Formula, Space group, Method, Remark, Maximum zone-center phonon frequency (no LO-TO splitting) [cm⁻¹]
Au2AlBS4, I-4, ML-r2SCAN+rVV10, without LO-TO splitting, 596
Na2WOF6, #8, ML-r2SCAN+U, without LO-TO splitting, 1010